Machine-learning estimates, not calculations

An extra Cr atom between lattice sites and substitutional Ti on the Si site on neighbouring sites in 3C-SiC (F-43m) was studied in ML-HSE06 (remark: shallow levels aren't counted), where its transition level above valence band (+2/+1) equals 0.96 eV. Within ML-HSE06, the Lu_Hf-N_O complex in m-HfO2 is found to have an energy released by the reaction Lu_Hf(-1) + N_O(+2) → Lu_Hf–N_O(+1) of 0.68 eV. Within estimated HSE06, a complex of iron at an aluminum site and gallium in place of one aluminum atom in alpha-Al2O3 (R-3c) is found to have a complex binding energy, Fe_Al(-1) + Ga_Al(0) → Fe_Al–Ga_Al(-1) of 0.02 eV.